Hf3Ti2C8P [P-6m2, no. 187] | ML-r2SCAN | bulk modulus B: 242 GPa
Nb5As6 [P63/mmc, no. 194] | ML-r2SCAN | bulk modulus B: 138 GPa
YCu5Ag2Ge6Pt [P4/mmm, no. 123] | ML-r2SCAN | bulk modulus B: 113 GPa
CaMg6ScTa3Pd2 [Cm, no. 8] | ML-r2SCAN | bulk modulus B: 70 GPa
Mn2Au2O5 [P-1, no. 2] | ML-r2SCAN | bulk modulus B: 107 GPa
BaTi6O11 [Cmc21, no. 36] | ML-r²SCAN+U | bulk modulus B: 160 GPa
SiZnO3 [R3, no. 146] | ML-r2SCAN | bulk modulus B: 130 GPa
Y2Ru3Si3 [P4/nmm, no. 129] | ML-r2SCAN | bulk modulus B: 139 GPa
CoRh3O6 [R32, no. 155] | ML-r²SCAN+U | bulk modulus B: 223 GPa
FeSn3Pd4Pt4 [Cmmm, no. 65] | ML-PBEsol | bulk modulus B: 191 GPa
CuTi27N21 [Cm, no. 8] | ML-r2SCAN | bulk modulus B: 238 GPa
K4Rb6Cu5F20 [I4/mmm] | ML-r²SCAN+rVV10 | bulk modulus B: 47.0 GPa
CPN3 [Fmmm] | ML-r²SCAN+rVV10 | bulk modulus B: 41.9 GPa
Li6MgTe4 [Fd-3m, no. 227] | ML-r2SCAN | bulk modulus B: 25.6 GPa
ZnGe(PO4)2 [C2/m] | ML-r2SCAN | bulk modulus B: 94 GPa
Ti2Pd5Pt [Pbam, no. 55] | ML-r2SCAN | bulk modulus B: 206 GPa